A fitted model's guesses for materials that may not exist (not first-principles results).

Within ML-r2SCAN, Y4HfZr2Se3O10 (space group C2/c) is found to have a vibrational free energy (100 K) of 53 meV/atom.

Within ML-r2SCAN, Na2PtS2 (space group Immm) is found to have a vibrational free energy (100 K) of 30 meV/atom.

Within ML-r2SCAN, CsAlW2O8 (space group P-3m1) is found to have a vibrational free energy (100 K) of 68 meV/atom.

Ba2BiTaO6 (space group R-3) was studied in ML-r2SCAN, where its vibrational free energy (100 K) equals 41 meV/atom.

Within ML-r2SCAN+rVV10, Sb(HCO2)3 (space group R-3c) is found to have a vibrational free energy (100 K) of 152 meV/atom.

Within ML-r2SCAN+rVV10, Sr2SiBiSbS6 (space group R3) is found to have a vibrational free energy (100 K) of 28 meV/atom.

Within ML-r2SCAN+U, VGeSbO6 (space group P42nm) is found to have a vibrational free energy (100 K) of 77 meV/atom.

Within ML-r2SCAN+rVV10, Ca5SrS6 (space group C2/m) is found to have a vibrational free energy (100 K) of 34 meV/atom.

Within ML-r2SCAN, Mg3GaAlSe6 (space group R3) is found to have a vibrational free energy (100 K) of 29 meV/atom.

Within ML-r2SCAN+rVV10, Bi2Se2Te (space group R-3m) is found to have a vibrational free energy (100 K) of 7 meV/atom.

Within ML-r2SCAN+U, Li6CrO5Br (space group I-4m2) is found to have a vibrational free energy (100 K) of 68 meV/atom.

Bi2ZrSe5 (space group Pnma) was studied in ML-r2SCAN+rVV10, where its vibrational free energy (100 K) equals 14 meV/atom.